Estimates from a network trained on simulations for materials that may not exist (not first-principles results):

ML-HSE run on Y9Ag2SnTe9 [P21] finished: predicted Eg = 0.00 eV